Estimated by a model fitted to DFT

1. rutile TiO₂, substitutional gallium impurity at the titanium site complexed with a substitutional hafnium impurity at the titanium site: ML-predicted HSE06 binding energy Eb ((Ga_Ti-Hf_Ti)⁺ formed from Ga_Ti⁺ + Hf_Ti⁰, positive means attraction) 0.04 eV
2. cuprite (Cu₂O), substitutional nitrogen impurity at the oxygen site complexed with a substitutional silicon impurity at the copper site: estimated HSE06 binding energy Eb (neutral defects, positive means attraction) 2.06 eV
3. h-BN, substitutional fluorine impurity at the nitrogen site complexed with a substitutional yttrium impurity at the boron site: ML-estimated HSE06 (remark: shallow levels aren't counted) charge-state transition level (+/2+) referenced to the VBM 2.27 eV
4. garnet Al₅Y₃O₁₂ [Ia3̄d], antimony diffusing interstitially, q = -1: surrogate r2SCAN migration barrier 0.72 eV